Machine-learning estimates, not calculations

When the F–Sc complex (F<sub>i</sub>–Sc<sub>Si</sub>) in alpha-quartz SiO<sub>2</sub> is calculated with ML-HSE06 (remark: shallow levels aren't counted), the transition level below conduction band (+1/0) is 7.4 eV.
When the O–Cr complex (O<sub>i</sub>–Cr<sub>i</sub>) in Ge is calculated with surrogate HSE06 (remark: shallow levels aren't counted), the transition level below conduction band (+2/+1) is 0.6 eV.
We ran ML-predicted HSE06 on the vacancy–Br complex (V<sub>In</sub>–Br<sub>O</sub>) in InGaZnO<sub>4</sub> (space group P2/m) (an ordered alloy) (remark: shallow levels aren't counted) and found that its transition level below conduction band (+1/0) is 1.84 eV.
We ran ML-HSE06 on the Te–Ga complex (Te<sub>O</sub>–Ga<sub>O</sub>) in sapphire (Al<sub>2</sub>O<sub>3</sub>) (remark: shallow levels aren't counted) and found that its transition level below conduction band (+7/+5) is 7.67 eV.
When the Co–Ni complex (Co<sub>i</sub>–Ni<sub>Be</sub>) in wurtzite BeO (space group P6<sub>3</sub>mc) is calculated with surrogate HSE06 (remark: shallow levels aren't counted), the transition level below conduction band (-2/-3) is 0.81 eV.
We ran surrogate HSE06 on the Sc–Ba complex (Sc<sub>Al</sub>–Ba<sub>Al</sub>) in AlAs (remark: shallow levels aren't counted) and found that its transition level below conduction band (0/-1) is 1.31 eV.
When the vacancy–Si complex (V<sub>O</sub>–Si<sub>Ti</sub>) in rutile (TiO<sub>2</sub>) is calculated with surrogate HSE06 (remark: shallow levels aren't counted), the transition level below conduction band (+2/+1) is 0.09 eV.
When the Y–P complex (Y<sub>Hf</sub>–P<sub>Hf</sub>) in hafnon (HfSiO<sub>4</sub>) is calculated with estimated HSE06 (remark: shallow levels aren't counted), the transition level below conduction band (-2/-4) is 1.05 eV.
We ran ML-HSE06 on the Na–Ba complex (Na<sub>i</sub>–Ba<sub>Zr</sub>) in monoclinic ZrO<sub>2</sub> (space group P2<sub>1</sub>/c) (remark: shallow levels aren't counted) and found that its transition level below conduction band (+1/-1) is 3.76 eV.
We ran ML-HSE06 on Mg on Ca's site next to Ti on Ca's site in CaF2 (space group Fm-3m) (remark: shallow levels aren't counted) and found that its transition level below conduction band (+2/+1) is 5.13 eV.
We ran ML-estimated HSE06 on the F–N complex (F<sub>i</sub>–N<sub>O</sub>) in beta-Ga<sub>2</sub>O<sub>3</sub> (remark: shallow levels aren't counted) and found that its transition level below conduction band (-1/-2) is 1.25 eV.
We ran surrogate HSE06 on In on Si's site next to P on O's site in Si2N2O (space group Cmc21) (remark: shallow levels aren't counted) and found that its transition level below conduction band (+1/0) is 4.83 eV.
When the P–Be complex (P<sub>S</sub>–Be<sub>Zn</sub>) in sphalerite (ZnS) is calculated with ML-predicted HSE06 (remark: shallow levels aren't counted), the transition level below conduction band (0/-1) is 2.42 eV.
We ran ML-HSE06 on the Cl–Mg complex (Cl<sub>i</sub>–Mg<sub>Si</sub>) in Si (remark: shallow levels aren't counted) and found that its transition level below conduction band (0/-1) is 0.62 eV.
We ran estimated HSE06 on zinc-site potassium next to zinc-site lithium in wurtzite ZnO (space group P6_3mc, no. 186) (remark: shallow levels aren't counted) and found that its transition level below conduction band (+1/0) is 2.34 eV.
When the F–B complex (F<sub>i</sub>–B<sub>Ge</sub>) in α-quartz GeO<sub>2</sub> (space group P3<sub>1</sub>21) is calculated with ML-HSE06 (remark: shallow levels aren't counted), the transition level below conduction band (0/-1) is 2.92 eV.
We ran surrogate HSE06 on the C–Al complex (C<sub>i</sub>–Al<sub>Ce</sub>) in fluorite CeO<sub>2</sub> (remark: shallow levels aren't counted) and found that its transition level below conduction band (+1/-1) is 0.54 eV.
We ran estimated HSE06 on the Ga–Be complex (Ga<sub>O</sub>–Be<sub>Mg</sub>) in MgO (remark: shallow levels aren't counted) and found that its transition level below conduction band (+3/+1) is 3.97 eV.
We ran ML-predicted HSE06 on the vacancy–In complex (V<sub>Hf</sub>–In<sub>Hf</sub>) in monoclinic HfO<sub>2</sub> (space group P2<sub>1</sub>/c) (remark: shallow levels aren't counted) and found that its transition level below conduction band (-1/-3) is 3.57 eV.
When the vacancy–In complex (V<sub>Si</sub>–In<sub>C</sub>) in β-SiC is calculated with ML-estimated HSE06 (remark: shallow levels aren't counted), the transition level below conduction band (+1/0) is 1.04 eV.
When the S–Al complex (S<sub>O</sub>–Al<sub>In</sub>) in bixbyite In<sub>2</sub>O<sub>3</sub> (space group Ia-3) is calculated with ML-estimated HSE06 (remark: shallow levels aren't counted), the transition level below conduction band (+6/+4) is 1.91 eV.
We ran ML-predicted HSE06 on the Hf–Fe complex (Hf<sub>Al</sub>–Fe<sub>La</sub>) in rhombohedral perovskite LaAlO<sub>3</sub> (remark: shallow levels aren't counted) and found that its transition level below conduction band (+2/+1) is 4.85 eV.
We ran ML-estimated HSE06 on the W–Mg complex (W<sub>Zr</sub>–Mg<sub>Hf</sub>) in ordered Hf<sub>0.5</sub>Zr<sub>0.5</sub>O<sub>2</sub> (space group Pc) (an ordered alloy) (remark: shallow levels aren't counted) and found that its transition level below conduction band (+2/0) is 4.79 eV.
When S on N's site next to a vacancy of Si in beta-Si3N4 (space group P63/m) is calculated with estimated HSE06 (remark: shallow levels aren't counted), the transition level below conduction band (-1/-2) is 2.91 eV.